Estimated by a model fitted to DFT

ML-predicted r2SCAN+rVV10 predicts that a Cu3Au-type HfIr3(100)/tetragonal InGaP2(112) [zincblende (110)] junction (remark: this method failed a lab check: work of separation) has an ideal work of separation of 3.94 J m-2.
ML-predicted r2SCAN+rVV10 gives Pm-3m SrMg(100) on R-3m GaGeTe(0001) (remark: this method failed a lab check: work of separation) an ideal work of separation of 1.14 J m-2.
ML-predicted r2SCAN+rVV10 gives P-6m2 WN(10-10) on P-4m2 HgCdTe2(001) [zincblende (100)] (remark: this method failed a lab check: work of separation) an ideal work of separation of 0.39 J m-2.
ML-predicted r2SCAN+rVV10 gives P63/mmc Ho(10-10) on Pnma Pt2Ge3(001) an ideal work of separation of 3.59 J m-2.
ML-predicted r2SCAN+rVV10 predicts that Fm-3m Ni(111) on P3121 GaAsO4(0001) (remark: this method failed a lab check: work of separation) has an ideal work of separation of 1.74 J m-2.
ML-predicted r2SCAN+rVV10 gives a full-Heusler Co2FeGa(111)/hexagonal YSi2(11-20) junction an ideal work of separation of 4.17 J m-2.
ML-predicted r2SCAN+rVV10 gives P63/mmc Ti(0001) on R-3m PtCoO2(01-12) an ideal work of separation of 5.13 J m-2.
ML-predicted r2SCAN+rVV10 gives a rutile-type RuO2(101)/trigonal Ti2O(01-11) junction an ideal work of separation of 4.65 J m-2.
ML-predicted r2SCAN+rVV10 predicts that a cubic LaPt2(111)/cubic HoTl(111) junction has an ideal work of separation of 3.02 J m-2.
ML-predicted r2SCAN+rVV10 predicts that a cubic CaO(100)/orthorhombic FeSe2(001) junction has an ideal work of separation of 0.6 J m-2.
ML-predicted r2SCAN+rVV10 predicts that Fm-3m Th(111) on R-3 MgPSe3(0001) (remark: this method failed a lab check: work of separation) has an ideal work of separation of 2.24 J m-2.
ML-predicted r2SCAN+rVV10 predicts that a hexagonal La(0001)/trigonal ZrS2(0001) junction (remark: this method failed a lab check: work of separation) has an ideal work of separation of 2.34 J m-2.